A fitted model's guesses for materials that may not exist.

ML-r2SCAN meta-GGA run on melt-quenched amorphous Fe68W15P17 (remark: a learned potential made the glass) finished: density = 9.50 g/cm³
ML-r2SCAN+rVV10 with HSE06 band edges run on Rb2Ca10YUSn2Te16 (C2/m), interstitial Te (remark: further charges may be stable) finished: transition level above valence band (+1/0) = 0.29 eV
an ML model of a dielectric-dependent hybrid + SOC run on La0.5Y0.5ScO3/YSc0.25In0.75O3 interface, strained to K0.5Ag0.5SbO3 (001) (remark: this method failed a lab check) finished: hole barrier from the first layer into the second = -0.06 eV
ML-B3LYP run on Mg2HgTeSe2 (Cmc21) finished: electronic permittivity = 5.60
ML-r2SCAN meta-GGA run on Tb10Y2Fe3N11 (P-1, triclinic), (10-1) surface finished: adsorption energy of OH by r2SCAN = -2.15 eV
ML-HSE06 hybrid DFT run on Mg3TeSe2 (Cc, monoclinic), vanadium-on-Mg substitution (remark: further charges may be stable) finished: transition level above valence band (+1/0) = 1.34 eV
ML-r2SCAN+rVV10 run on amorphous SiBON (22.7 at.% Si, 13.4 at.% B, 60.7 at.% O and 3.2 at.% N) (remark: a learned potential made the glass) finished: density = 2.10 g/cm³
ML-r2SCAN meta-GGA run on Zr4Ti6Ge3As3 (P-62m, hexagonal) finished: bulk modulus = 142 GPa
ML-r2SCAN meta-GGA run on Zr5Te2Ga (I4/mcm), (100) surface finished: work function = 3.71 eV
ML-GGA-PBEsol run on Ir3Cu (Pm-3m, cubic), (110) surface finished: work function = 5.12 eV
ML-r2SCAN meta-GGA run on Y2C on 3C-SiC(001) finished: interface energy = 1.11 J/m²
ML-r2SCAN meta-GGA run on PtS2 (Fd-3m, cubic) finished: electronic permittivity = 10.3
ML-HSE06 hybrid DFT run on Cs2NaFeO3 (P-3c1, trigonal) finished: electronic permittivity = 3.33
ML-r2SCAN meta-GGA run on AgZnAsS3 (Cc, monoclinic), neutral missing As atom (v_As), As-rich finished: formation energy = 2.41 eV
ML-r2SCAN meta-GGA run on NaZr2S3 (P-3m1, trigonal) finished: shear modulus = 42.7 GPa
an ML model of a learned potential run on amorphous Sb oxynitride with 36% N finished: density = 5.06 g/cm³